All results below come from a machine-learned surrogate that estimates what the named method would give; none is a calculation or measurement. Some random noise has been added.

For reference, the ML-HSE06 binding energy (positive if they attract) (between neutral defects) for interstitial Na next to interstitial Pd in rutile GeO2 (P42/mnm) is 1.3 eV.
For a system consisting of the copper interstitial neighboring the cobalt interstitial in 2H-WSe2, the ML-HSE06 binding energy (positive if they attract) (between neutral defects) is 0.2 eV.
Applied to Na at the Ti position complexed with P at the Ti position in rutile TiO2 (#136), ML-HSE06 gives the Eb (neutral pair from neutral constituents, energy cost of separating the pair) as 3.9 eV.
The ML-HSE06 number for the binding energy of the complex (positive if bound) for neutral defects of Ag on Zr's site next to interstitial Mo in ZrSiO4 (I41/amd) is 8.1 eV.
The ML-HSE06 result for the binding energy (positive means attraction) for neutral defects of a vacancy of O next to In on Be's site in wurtzite BeO (P63mc) is 2.0 eV.
